Compound  Symmetry  Case  Method  Remark  Result
BiCu3O4  P1  B on Cu's site  ML-r2SCAN+rVV10 with HSE06 band edges  further charges may be stable  ε(-/0) − Ev 1.23 eV
HfMg4Ni4Pd3O16  P21  -  ML-r2SCAN+U  -  average electron effective mass 2.31 m₀
Bi4Gd2O11Sn  #10  -  ML-DFT (PBEsol)  -  shear modulus 43.0 GPa
S3Sb2  #12  C_Sb, at the chemical potential limit most favorable to the defect  ML-r2SCAN+rVV10 with HSE06 band edges  further charges may be stable  formation energy (EF = Eg/2) 2.33 eV
Sr6CdSn(BO3)6  R-3  -  ML-HSE06 hybrid DFT  -  predicted E_gap 5.60 eV
La12Cu5Al  Immm  -  ML-r2SCAN meta-GGA  -  incompressibility 36.3 GPa
Ag2BaS4Zr(011) surface  #23  from the bulk band edges  ML-r2SCAN meta-GGA  -  IP 3.86 eV
Ca2Fe6La  #191  -  ML-r2SCAN meta-GGA  -  incompressibility 64 GPa